Machine-learning estimates, not calculations

We ran surrogate DFT-r2SCAN on vanadium diffusing interstitially in boron monoarsenide (#216) (zinc-blende, 1+ charge state) and found that its migration barrier is 2.48 eV.

When I(O) diffusing via V(O) carrying total charge +1 in rhombohedral LiTaO3 is calculated with estimated HSE06, the energy barrier for diffusion (excluding formation) is 3.51 eV.

When interstitial Fe diffusion in HfO2 (Pca21) (polar orthorhombic, charge 0) is calculated with ML-r2SCAN, the activation energy for migration is 1.58 eV.

When Co on interstitial sites in the +1 charge state in In2O3 (bixbyite) is calculated with ML-estimated r2SCAN, the hopping barrier for long-range diffusion is 0.91 eV.

When mobile interstitial Ba with charge +2 in WS2 (bulk 2H) is calculated with surrogate HSE06, the hopping barrier for long-range diffusion is 1.49 eV.

We ran estimated r2SCAN on vacancy-mediated Ni_Si (V_Si partner) in fluorite-type CoSi2 and found that its kinetic barrier to long-range diffusion is 1.69 eV.

When interstitial vanadium diffusion in bixbyite yttrium sesquioxide (charge state +3) is calculated with estimated r2SCAN, the migration barrier is 1.83 eV.

We ran ML-r2SCAN on the Lu_Si-V_Si pair in the -2 charge state in SiC (4H) and found that its long-range migration barrier is 3.69 eV.

When the +3 state of diffusing P interstitials in Al2O3 (C2/m) (θ-phase) is calculated with ML-HSE06, the energy barrier for diffusion (excluding formation) is 1.91 eV.

When interstitial La atoms carrying total charge +3 in Cu2O (cuprite) is calculated with ML-estimated r2SCAN, the migration barrier is 0.85 eV.

When Mo(i), q = +2 in AlAs (F-43m) (zinc-blende) is calculated with ML-estimated r2SCAN, the diffusion barrier is 1.32 eV.

When Se_O–V_O pair carrying total charge 0 in GeO2 (P42/mnm) (rutile) is calculated with ML-r2SCAN, the migration barrier is 3.81 eV.

When I migration by the vacancy mechanism in Sc2O3 (Ia-3) (bixbyite, on O's site, paired with a vacancy of O, charge +1) is calculated with surrogate r2SCAN, the energy barrier for diffusion (excluding formation) is 3 eV.

We ran estimated r2SCAN on Re on interstitial sites in charge state +2 in zinc-blende ZnSe and found that its rate-limiting migration barrier is 1 eV.

We ran ML-HSE06 on substitutional Ge on the Mg sublattice diffusing with a Mg vacancy with charge -2 in MgO (Fm-3m) (rock-salt) and found that its migration energy is 2.29 eV.

When Re_Ag with a neighbouring V_Ag in fcc Ag is calculated with ML-r2SCAN, the migration barrier is 1.05 eV.

When interstitially diffusing Sb in the 0 charge state in Ge (Fd-3m) (diamond-cubic) is calculated with ML-HSE06, the rate-limiting migration barrier is 0.7 eV.

When C_N + V_N complex carrying total charge -2 in Si2N2O (orthorhombic) is calculated with ML-estimated r2SCAN, the migration barrier is 4.47 eV.

We ran estimated r2SCAN on vacancy-assisted Ni on Si sites (with V_Si) in C54 TiSi2 and found that its migration enthalpy is 1.21 eV.

We ran ML-HSE06 on Se on the O site paired with a O vacancy with charge +2 in HfSiO4 (zircon-type) and found that its migration barrier is 3.06 eV.

We ran estimated r2SCAN on As(i), q = +1 in ZnTe (zinc-blende) and found that its migration barrier is 0.51 eV.

We ran ML-estimated HSE06 on vanadium diffusing interstitially in tetragonal zirconium(IV) silicate (ZrSiO<sub>4</sub>) (I4<sub>1</sub>/amd) (zircon-type, +2 charge state) and found that its migration barrier is 0.9 eV.

When Te in interstitial configuration in charge state +2 in MoS2 (bulk 2H) is calculated with ML-predicted r2SCAN, the migration barrier is 1.09 eV.

When Se migration by the interstitial mechanism in InP (F-43m) (zinc-blende, charge 0) is calculated with surrogate r2SCAN, the migration energy is 0.99 eV.